Learned estimates of DFT results for materials that may not exist (not first-principles results):

With ML-r2SCAN+rVV10 with HSE06 band edges, we obtain for tetragonal SnO2(100)/cubic PbTiO3(110) a valence-band edge of SnO2 above that of PbTiO3 of -1.2 eV. Calculations on cubic RbBr(100)/rhombohedral SnSb2Te4(0001) with ML-r2SCAN+rVV10 with HSE06 band edges yield a valence-band edge of RbBr above that of SnSb2Te4 of -2.0 eV.